- CdIn<sub>7</sub> (No. 225): ML-r²SCAN solar absorptance α<sub>s</sub> (opaque) 9 %